Estimates for ideal, clean interfaces

At the ML-predicted r²SCAN+rVV10 level, P63/mmc PdTe(10-10) on I4/mmm Pa(110) shows a work of separation (WoS) of 2.93 J m-2.
At the ML-predicted r²SCAN+rVV10 level, the orthorhombic CrB(111)/hexagonal TaB2(0001) interface shows a work of separation (WoS) of 5.28 J m-2.
At the ML-predicted r²SCAN+rVV10 level, the cubic Laves phase YPt2(110)/cubic Y2O3(110) interface (remark: this method failed a lab check: work of separation) shows a work of separation (WoS) of 1.84 J m-2.
At the ML-predicted r²SCAN+rVV10 level, the tetragonal CrO2(100)/cubic Pd13Te3(100) interface shows a work of separation (WoS) of 1.64 J m-2.